These calculated values have been blurred a little, so none is exact.

Q: What is the approximate r²SCAN+rVV10 with HSE06 band edges conduction-band offset (SrFI minus MoSi2N4) for the 2D heterostructure SrFI/MoSi2N4? A: about 2.01 eV.
This section concerns a Ti5Si3 contact on InAlP2(001) (remark: this method failed a lab check: a barrier's change between two contacts on one III–V crystal; this method failed a lab check: a barrier's change between two nitrides or other such compounds on Si or Ge), whose p-type barrier height in approximate r²SCAN with HSE06 band edges is about 1.33 eV.
With the approximate DFT-HSE06 functional, the E_bind (EF = Ev + Eg/2, > 0 is attractive) for a defect pair of an In-for-Zn substitution and a N-for-O substitution in wurtzite zinc oxide (P63mc, no. 186) works out to about 0.80 eV.
[approximate r²SCAN (Ansatz, on a learned potential's structure, mesh ang: 32)] The GB segregation energy E_seg per defect for a Σ17(530) grain boundary in Cu with C in hole 1 is -0.8 eV.
Approximate HSE06 + spin-orbit coupling | an Al0.5625Ga0.4375As0.1875Sb0.8125/CdS0.375Se0.5Te0.125 heterostructure, coherently strained to (110)-oriented GaSb | valence-band offset (Al0.5625Ga0.4375As0.1875Sb0.8125 minus CdS0.375Se0.5Te0.125) | 1.26 eV
Approximate r²SCAN+rVV10 with HSE06 band edges | hexagonal Nd2O3(01-11) deposited on ferroelectric orthorhombic ZrO2(100) (remark: 4f levels left out) | conduction-band offset (Nd2O3 minus ZrO2) | about 1.5 eV
The (1-/2-) CTL above the VBM that approximate DFT-HSE06 assigns to Mg on Hf's site next to Ta on Hf's site in HfZrO4 (Pc, an ordered alloy) is 4.8 eV.
We report the approximate DFT-HSE06 barrier to migration in the [0 0 1] direction for Pd diffusing interstitially in rutile germanium dioxide (charge state 0) as 0.66 eV.
Going by approximate DFT-r2SCAN, the GB segregation energy E_seg per defect for a Σ5(310) grain boundary in Mo with S at interstitial site 1 and substitutional C at the tight site should be about -2.02 eV.
This section concerns a defect pair of an O-for-N substitution and a Ti-for-Al substitution in wurtzite aluminum nitride (P63mc, no. 186) (remark: at or just beyond a band edge in HSE06), whose (1-/2-) CTL above the VBM in approximate PBE0 is 5.47 eV.
If you need the segregation energy from bulk Si0.25Ge0.75 for N in place of Ge or Si at the interface of Ge on Si0.25Ge0.75(001) (0.79×10¹⁴ per cm²) (remark: another sort of site lies lower; the alloy is an ordered stand-in), approximate DFT-r2SCAN gives -0.01 eV.
Applied to the 1L-WS2/Ga(010) interface, approximate r²SCAN+rVV10 gives the work of adhesion W_adh for rigid separation as about 0.72 J/m2.
For reference, the approximate DFT-r2SCAN GB segregation energy E_seg per defect for a Σ9(114) grain boundary in Mo with O in hole 3 and O for its roomy atom and O for its tight atom is about -2.42 eV.
